Learned estimates of DFT results:

## Y3Cu3AlSe2 (Amm2)
ML-r2SCAN results
C33: 146 GPa